Task: estimate the ML-r2SCAN+U result for Na$_2$SrBiO(PO$_4$)$_2$ in C2/m.
Answer: C$_{12}$ 40 GPa

Task: estimate the ML-r2SCAN result for Sr$_2$Mg$_{16}$In intermetallic in R3m.
Answer: C$_{12}$ 18 GPa

Q: What does ML-r2SCAN+U give for strontium cobalt oxide (SrCoO$_3$) in C222$_1$?
A: The C$_{12}$ is 72 GPa.

Q: What does ML-r2SCAN give for LuMgAlO4 in Pnma?
A: The C$_{12}$ is 98 GPa.

Q: What does ML-r2SCAN give for YZr2Si2 in P4/mbm?
A: The C$_{12}$ is 60 GPa.

Task: estimate the ML-r2SCAN+rVV10 result for C$_8$H$_7$SmO$_9$S in P-1.
Answer: C$_{12}$ 26 GPa

Task: estimate the ML-r2SCAN result for strontium scandium gallium oxide (Sr$_2$ScGaO$_5$) in Cmc2$_1$.
Answer: C$_{12}$ 72 GPa

Task: estimate the ML-r2SCAN result for yttrium scandium antimonide (Y$_3$ScSb) in Cmcm.
Answer: C$_{12}$ 41 GPa

Q: What does ML-r2SCAN give for Y$_4$MgCu$_{11}$Ni$_3$Ag in R-3m?
A: The C$_{12}$ is 83 GPa.

Q: What does ML-r2SCAN+rVV10 give for CaLaPS in R3m?
A: The C$_{12}$ is 36 GPa.

Task: estimate the ML-r2SCAN result for Sc3Ge4Sb11Mo4C in P63/mmc.
Answer: C$_{12}$ 51 GPa

Q: What does ML-r2SCAN give for Sc5ZnRu3 in R-3m?
A: The C$_{12}$ is 92 GPa.

Task: estimate the ML-r2SCAN result for Ca$_2$AlV$_6$In$_3$Fe$_4$ in I-4m2.
Answer: C$_{12}$ 46 GPa

Q: What does ML-r2SCAN give for Ba14ScMg in P4/mmm?
A: The C$_{12}$ is 5 GPa.

Task: estimate the ML-r2SCAN result for hafnium ruthenium silicide (HfRu$_8$Si$_7$) in R-3m.
Answer: C$_{12}$ 160 GPa

Q: What does ML-r2SCAN give for Cr$_2$Fe$_5$Co$_4$Pd$_2$N$_3$ in P4/mmm?
A: The C$_{12}$ is 131 GPa.

Q: What does ML-r2SCAN give for ZrPd$_3$Au$_2$ intermetallic in Cmmm?
A: The C$_{12}$ is 136 GPa.

Q: What does ML-r2SCAN give for HfZrCu$_2$Mo$_4$ intermetallic in P4mm?
A: The C$_{12}$ is 132 GPa.

Q: What does ML-r2SCAN give for VAu$_6$Al intermetallic in P4/mmm?
A: The C$_{12}$ is 130 GPa.

Task: estimate the ML-r2SCAN result for Y$_3$Sn$_3$Bi$_2$Pd$_7$Au$_6$ in P-6m2.
Answer: C$_{12}$ 105 GPa

Q: What does ML-r2SCAN+rVV10 give for rubidium uranium zirconium selenide (Rb$_2$U$_2$ZrSe$_6$) in C2/m?
A: The C$_{12}$ is 24 GPa.

Task: estimate the ML-r2SCAN result for Ta$_4$Nb$_3$Pd intermetallic in P4/mmm.
Answer: C$_{12}$ 167 GPa

Task: estimate the ML-r2SCAN result for Sr$_{10}$La$_7$Mn$_{42}$Rh$_4$ intermetallic in P2/m.
Answer: C$_{12}$ 22 GPa

Q: What does ML-r2SCAN+rVV10 give for C$_{14}$H$_{14}$ZrN$_4$O$_6$ in P-1?
A: The C$_{12}$ is 14 GPa.

Task: estimate the ML-r2SCAN result for CoAu2Zn8 in Immm.
Answer: C$_{12}$ 88 GPa

Q: What does ML-r2SCAN give for ZrMn$_4$Nb$_5$ intermetallic in P4/mmm?
A: The C$_{12}$ is 88 GPa.

Task: estimate the ML-r2SCAN result for Ta2Mn25Al4Zn5 in P4/mmm.
Answer: C$_{12}$ 52 GPa

Q: What does ML-r2SCAN give for Mg5ZnAl4 in P4/mmm?
A: The C$_{12}$ is 42 GPa.

Task: estimate the ML-r2SCAN+U result for strontium tin molybdenum oxide (Sr$_3$Sn$_2$MoO$_9$) in C2/m.
Answer: C$_{12}$ 104 GPa

Task: estimate the ML-r2SCAN result for Zr$_4$Co$_3$Au intermetallic in Pmmm.
Answer: C$_{12}$ 97 GPa

Task: estimate the ML-r2SCAN result for nickel platinum antimonide (Ni$_5$Pt$_2$Sb) in Fmmm.
Answer: C$_{12}$ 167 GPa

Q: What does ML-r2SCAN+rVV10 give for sodium selenide (Na$_2$Se$_2$) in P6$_3$/mmc?
A: The C$_{12}$ is 22 GPa.